Estimates, from a fitted model

# ML-estimated heat of formation [eV atom⁻¹]; ML-estimated Debye temperature [K]; ML-estimated volume per atom [Å³]; ML-estimated incompressibility [GPa]
Na2Ti4O9 -3.07, 570, 11.98, 110
Sb$_2$SO$_7$ -1.48, 270, 14.23, 35
Co$_3$PbF$_{11}$ -2.15, 310, 12.81, 39
Tb$_2$SiO$_5$ -3.71, 430, 13.35, 110
H$_9$N$_{10}$ 0.15, 290, 9.22, 9
K2Gd2Zn3S7 -1.65, 250, 23.7, 39
NiTi$_2$Ga -0.47, 400, 14.84, 140
CoCrO$_2$ -1.76, 510, 10.19, 180
Cu$_3$S -0.15, 280, 14.15, 90
Rb$_6$Ho$_{21}$Se$_{34}$Br -2.04, 200, 29.2, 41
Ti$_2$VGe (Fm-3m) -0.50, 370, 15.38, 140
Na$_3$Ga$_7$S$_{12}$ -1.06, 250, 22.6, 30
Li$_2$Te$_2$ -0.83, 190, 25.2, 23
SiNi$_2$S$_4$ -0.63, 390, 16.51, 90
Cu$_{12}$Si$_4$O$_{13}$ -1.50, 320, 11.66, 90
Ni(HS)2 -0.33, 310, 13.14, 30